Within ML-r²SCAN, In1 Mg2 Pd5 (010) in Pbam is found to have a vacuum work function of 4.25 eV.
Ca4 Mn1 Se5 (110) in I4 (from the bulk band edges) was studied in ML-r2SCAN+rVV10, where its ionization energy equals 4.83 eV.
Within ML-r²SCAN, Ge1 Ni2 Yb4 in I-42d is found to have an enthalpy of formation of -0.41 eV per atom.
Within ML-r2SCAN on a learned potential's paths, Se diffusion via vacancies in S1 Se2 Si1 Tl2 in C2/m (ion charge: 1, path: the easiest) is found to have an activation barrier for hopping of 0.59 eV.
Br10 H10 U3 Y2 in P4_2nm was studied in ML-r2SCAN+rVV10, where its mh* equals 21.0 m_e.
Na1 Pt2 S3 in P6_3mc was studied in ML-r2SCANh, where its static dielectric constant κ equals 11.4.
I4/mmm Y2BiO2 (001) on I4_1/a HfGeO4 (001) was studied in ML-r2SCAN+rVV10 with HSE06 band edges (remark: this method failed a lab check), where its barrier height ΦBn equals 1.32 eV.
A single Ce ↔ Se site swap in Ce2 H2 S1 Se1 in P-3m1 (charge: 0) was studied in ML-r²SCAN, where its energy cost of swapping two nearby atoms equals 7.63 eV.
LaNi2Ga2 in P4/nmm was studied in ML-r²SCAN, where its enthalpy of formation equals -0.56 eV per atom.
The (101) surface of NaEuO2 in I41/amd (from the bulk band edges) was studied in ML-r²SCAN, where its ionization energy equals 3.60 eV.
Cr2NiIr2 in C2/m was studied in ML-r²SCAN, where its plasma energy equals 2.89 eV.
Within ML-r²SCAN, Ag2 Cu1 Ni6 in C2/m is found to have a plasma energy of 5.12 eV.
Within ML-r²SCAN, a single As ↔ P site swap in As1 Li2 O6 P1 in P-1 (charge: 0) is found to have an energy cost of swapping two nearby atoms of 0.86 eV.
amorphous Zn37In26Ta27W10 oxide was studied in ML-r²SCAN (remark: a learned potential made the glass), where its low-frequency dielectric constant equals 16.6.
Mo6 Os1 in C2/m was studied in ML-r²SCAN, where its plasma energy equals 6.36 eV.
Cr1 S1 Sb1 in Pmn2_1 was studied in ML-r2SCAN+rVV10, where its predicted bandgap energy equals 0.00 eV.